Machine-learning estimates, not calculations

ML-estimated HSE06 gives a complex of germanium at the gallium position and manganese at the gallium position in hexagonal GaN a pair binding energy (neutral pair from neutral constituents, positive = bound) of 2.12 eV.
surrogate HSE06 gives a complex of tantalum at the hafnium position and titanium at the hafnium position in monoclinic HfO2 [No. 14] a pair binding energy (Ta(Hf)⁺¹ + Ti(Hf)⁰ -> (Ta(Hf)–Ti(Hf))⁺¹, positive = bound) of 0.08 eV.
ML-estimated HSE06 predicts that a complex of beryllium at the silicon position and gallium at the silicon position in alpha-quartz SiO2 (remark: shallow levels aren't counted) has a (-2/-1) defect level above the top of the valence band of 3.21 eV.
ML-predicted HSE06 predicts that a complex of fluorine at the oxygen position and a potassium interstitial defect in B1 MgO has a pair binding energy (neutral pair from neutral constituents, positive = bound) of 0.3 eV.
surrogate HSE06 predicts that a complex of a chromium interstitial defect and a hydrogen interstitial defect in theta-Al2O3 has a pair binding energy (Cr(i)⁺³ + H(i)⁺¹ -> (Cr(i)–H(i))⁺⁴, positive = bound) of -1.35 eV.
surrogate HSE06 gives a complex of bromine at the oxygen position and a vacant oxygen site in rutile TiO2 a pair binding energy (Br(O)⁺³ + Va(O)⁺² -> (Br(O)–Va(O))⁺⁵, positive = bound) of 0.25 eV.
ML-HSE06 predicts that a complex of fluorine at the oxygen position and tin at the scandium position in bixbyite Sc2O3 has a pair binding energy (EF = Ev + Eg/2, positive = bound) of -0.36 eV.
surrogate HSE06 predicts that a complex of lutetium at the zinc position and nitrogen at the oxygen position in wurtzite ZnO [No. 186] has a pair binding energy (n-type limit, EF = Ec, positive = bound) of 0.67 eV.
estimated HSE06 gives Te(i) diffusion in fluorite-type CaF2 [No. 225] (doubly positive) a migration barrier of 1.64 eV.
estimated HSE06 predicts that a complex of a vacancy and a fluorine interstitial defect in cubic diamond (C) has a pair binding energy (Va(C)⁻¹ + F(i)⁻¹ -> (Va(C)–F(i))⁻², positive = bound) of 2.84 eV.
ML-predicted HSE06 predicts that Zn on La's site next to interstitial Cu in hexagonal La2O3 [P-3m1] (remark: shallow levels aren't counted) has a (0/+1) defect level above the top of the valence band of 2.25 eV.
ML-predicted HSE06 gives a complex of chlorine at the oxygen position and indium at the zirconium position in m-ZrO2 (remark: shallow levels aren't counted) a (-2/-1) defect level above the top of the valence band of 4.99 eV.
surrogate r2SCAN gives Mo(i) diffusion in diamond-cubic Ge [No. 227] (doubly positive) a migration barrier of 1.05 eV.
ML-r2SCAN predicts that Au(i) diffusion in zinc-blende BAs [No. 216] (singly negative) has a migration barrier of 1.42 eV.
ML-estimated HSE06 predicts that a complex of beryllium at the germanium position and a carbon interstitial defect in alpha-quartz GeO2 has a pair binding energy (Be(Ge)⁰ + C(i)⁺² -> (Be(Ge)–C(i))⁺², positive = bound) of 2.98 eV.
ML-estimated r2SCAN predicts that Zr(i) diffusion in zinc-blende ZnS [No. 216] (net charge 0) has a migration barrier of 1.17 eV.
surrogate HSE06 predicts that Na on Zn's site next to Sr on Ga's site in InGaZnO4 [P2/m] (an ordered alloy) has a pair binding energy (n-type limit, EF = Ec, positive = bound) of -0.31 eV.
estimated HSE06 predicts that a complex of boron at the silicon position and beryllium at the carbon position in 4H-SiC [No. 186] (remark: shallow levels aren't counted) has a (-1/0) defect level above the top of the valence band of 1.03 eV.
ML-HSE06 gives a complex of lanthanum at the aluminum position and a vacant aluminum site in zinc-blende AlAs [No. 216] (remark: shallow levels aren't counted) a (-1/0) defect level above the top of the valence band of 0.67 eV.
ML-HSE06 predicts that As on Ga's site next to a vacancy of As in zinc-blende GaAs [F-43m] has a pair binding energy (As(Ga)⁺¹ + Va(As)⁺¹ -> (As(Ga)–Va(As))⁺², positive = bound) of 0.97 eV.
estimated HSE06 gives a complex of a chromium interstitial defect and a lithium interstitial defect in diamond cubic Si [No. 227] a pair binding energy (Cr(i)⁺¹ + Li(i)⁺¹ -> (Cr(i)–Li(i))⁺², positive = bound) of -0.17 eV.
estimated HSE06 gives Ge on In's site next to La on In's site in bixbyite In2O3 [Ia-3] a pair binding energy (neutral pair from neutral constituents, positive = bound) of 0.2 eV.
ML-estimated HSE06 gives a complex of phosphorus at the gallium position and titanium at the gallium position in monoclinic Ga2O3 (remark: shallow levels aren't counted) a (+2/+3) defect level above the top of the valence band of 2.91 eV.
ML-HSE06 gives migration of the Be(B)–Va(B) pair in zinc-blende BN [No. 216] (net charge -4) a migration barrier of 3 eV.
ML-predicted HSE06 gives B on Ga's site next to C on As's site in CuAu-I ordered InGaAs2 [P-4m2] (an ordered alloy) a pair binding energy (n-type limit, EF = Ec, positive = bound) of -0.36 eV.
ML-predicted HSE06 predicts that a complex of sodium at the gallium position and a vacant antimony site in cubic GaSb has a pair binding energy (neutral pair from neutral constituents, positive = bound) of 1.82 eV.
ML-HSE06 predicts that a complex of antimony at the aluminum position and yttrium at the aluminum position in 2H-AlN (remark: shallow levels aren't counted) has a (-1/0) defect level above the top of the valence band of 5.21 eV.
ML-predicted HSE06 gives P on O's site next to Zr on Si's site in Si2N2O [Cmc21] (remark: shallow levels aren't counted) a (0/+1) defect level above the top of the valence band of 1.49 eV.
estimated HSE06 gives a complex of sulfur at the phosphorus position and a beryllium interstitial defect in zinc-blende InP [No. 216] (remark: shallow levels aren't counted) a (+1/+3) defect level above the top of the valence band of 0.78 eV.
ML-HSE06 gives a complex of beryllium at the silicon position and carbon at the silicon position in β-Si3N4 (remark: shallow levels aren't counted) a (-1/0) defect level below the bottom of the conduction band of 4.7 eV.
ML-predicted HSE06 predicts that a complex of silicon at the oxygen position and a nitrogen interstitial defect in tetragonal rutile SnO2 has a pair binding energy (Si(O)⁺¹ + N(i)⁰ -> (Si(O)–N(i))⁺¹, positive = bound) of 2.75 eV.
estimated HSE06 predicts that Sb(i) diffusion in rhombohedral LaAlO3 [No. 167] (singly negative) has a migration barrier of 0.88 eV.